ML-r²SCAN+rVV10 gives bilayer MoNCl3 (remark: this method failed a lab check) a work of adhesion (W_ad) of 0.161 J/m².
ML-r2SCAN meta-GGA gives the (103) surface of HfTiPd [I4mm] a work function Φ of 4.03 eV.
ML-r²SCAN+rVV10 gives a (111) slab of Na2BiNpSe4 [P2/m, #10] a γ_surf of 0.47 J/m².
ML-r²SCAN+rVV10 predicts that Bi2Mg8Te5 [P3m1, #156] has a bulk elastic modulus of 36.8 GPa.
ML-HSE06 hybrid DFT gives La_Hg in Zn3Hg2B2S8 [Cm, #8] (remark: further charges may be stable) a (+/0) defect level above the top of the valence band of 2.42 eV.
ML-r²SCAN on a learned potential's paths gives Cu diffusing interstitially in Cu2SnSiSe2S2 [C2, #5] (ion charge: 1, path: the easiest) an E_m of 0.22 eV.
ML-r²SCAN with HSE06 band edges predicts that a TaPt2/Ge(110) stack (remark: this method failed a lab check) has an n-type Schottky barrier of 0.58 eV.
ML-r²SCAN+U gives Lu2CuMnO5 [Pmn2_1, #31] a rigidity modulus of 49 GPa.
ML-r²SCAN+rVV10 predicts that amorphous Sn60Ga24Si16 oxide (remark: a learned potential made the glass) has a Young's modulus E of 114 GPa.
ML-r2SCAN meta-GGA gives Yb2NbMoO6 [F-43m, #216] an E_f of -2.90 eV per atom.
ML-r²SCAN with HSE06 band edges predicts that Bi_Ca in CaBi2HfO6 [R3, #146] (growth conditions most conducive to defect formation) (remark: further charges may be stable) has an energy of defect formation with the Fermi level at the gap centre of 0.02 eV.
ML-r2SCAN meta-GGA gives LaAlCO [C2/c, #15] a bulk elastic modulus of 131 GPa.